PtY₃Zn (I4mm, tetragonal); ML-DFT-r2SCAN; phonon-limited resistivity at 300 K: 79 μΩ cm
B5HfN5 (C2/m); ML-DFT-r2SCAN; phonon-limited resistivity at 300 K: 22.5 μΩ cm
BBe₆C₂ (P6mm, hexagonal); ML-DFT-r2SCAN; phonon-limited resistivity at 300 K: 13.5 μΩ cm
C₂NaNi (Amm2, orthorhombic); ML-DFT-r2SCAN; phonon-limited resistivity at 300 K: 37.5 μΩ cm
Ca₂MgScSn₃ (P6₃/mmc, hexagonal); ML-PBEsol + SOC; phonon-limited resistivity at 300 K: 63 μΩ cm
Ag₇Al₂Au₇Ga₃₀Mg₃ (P321, trigonal); ML-DFT-r2SCAN; phonon-limited resistivity at 300 K: 28.2 μΩ cm
ZnGa3 (I4/mmm); ML-DFT-r2SCAN; phonon-limited resistivity at 300 K: 7.8 μΩ cm
Sr3Cu4Pt4 (Immm); ML-DFT-r2SCAN; phonon-limited resistivity at 300 K: 16.6 μΩ cm